Predictions of a model fitted to DFT for known or invented materials:

ML-r2SCAN gives PdCoPtAl (F-43m, No. 216) a logarithmic volume derivative of the magnetic moment of 0.43.
ML-r2SCAN gives Ni2PtSn4 (R-3m) an unscreened plasma energy of the conduction electrons of 6.05 eV.